Machine-learning estimates, not calculations

Task: estimate the ML-estimated r2SCAN+rVV10 result for P21/m Ir4Si5(001) on Pnma CuSbS2(001) (remark: this method failed a lab check: work of separation).
Answer: work of separation 1.84 J/m²

Q: What does ML-estimated r2SCAN+rVV10 give for P63/mmc Os(10-10) on Ibam Ti6Ge5(010)?
A: The work of separation is 4.8 J/m².

Task: estimate the ML-estimated r2SCAN+rVV10 result for Pnma Sb2Se3(100) on Cmc21 ZrGeTe4(010).
Answer: work of separation 0.33 J/m²

Q: What does ML-estimated r2SCAN+rVV10 give for a Sc (0001) coating on W-ended tungsten carbide-structured WC (0001) (remark: this method has passed no lab check, and failed one on pairs that react)?
A: The work of separation is 4.1 J/m².

Q: What does ML-estimated r2SCAN+rVV10 give for a Ru (0001) coating on In$_{2}$O$_{3}$ (11−20) (corundum type) (remark: this method failed a lab check: a work of adhesion's change between two substrates)?
A: The work of separation is 2.14 J/m².

Task: estimate the ML-estimated r2SCAN+rVV10 result for the monoclinic Pb$_{2}$O$_{3}$ (100)/orthorhombic Sb$_{2}$S$_{3}$ (100) interface.
Answer: work of separation 0.57 J/m²

Q: What does ML-estimated r2SCAN+rVV10 give for the hexagonal Nb$_{3}$S$_{4}$ (10-10)/cubic ScAl$_{3}$ (110) interface?
A: The work of separation is 1.62 J/m².

Task: estimate the ML-estimated r2SCAN+rVV10 result for P41212 Ti5Si4(101) on Im-3m V(100).
Answer: work of separation 4.71 J/m²

Task: estimate the ML-estimated r2SCAN+rVV10 result for Pmmn RuB2(110) on Fm-3m SnTe(110) (remark: this method failed a lab check: work of separation).
Answer: work of separation 1.22 J/m²

Q: What does ML-estimated r2SCAN+rVV10 give for Pm-3m RbCaF3(100) on Pm-3m SrTiO3(100)?
A: The work of separation is 1.06 J/m².

Q: What does ML-estimated r2SCAN+rVV10 give for the hexagonal Ti$_{2}$AlN (0001)/trigonal La$_{2}$O$_{3}$ (01-11) interface (remark: this method failed a lab check: work of separation)?
A: The work of separation is 1.7 J/m².

Q: What does ML-estimated r2SCAN+rVV10 give for the orthorhombic Pt$_{2}$Ge$_{3}$ (001)/hexagonal Nb$_{3}$S$_{4}$ (11-20) interface?
A: The work of separation is 1.45 J/m².